Estimates for ideal, clean interfaces

estimated r2SCAN+rVV10 run on chalcopyrite CuInTe₂(110)/cubic NbRuSb(110) interface finished: work per unit area to separate the interface into two free surfaces = 1.98 J/m²
estimated r2SCAN+rVV10 run on Cu(111) on La-ended La₂SiO₅(010) (remark: this method failed a lab check: a work of adhesion's change between two substrates) finished: reversible work per unit area to separate the interface into two free surfaces = 0.95 J/m²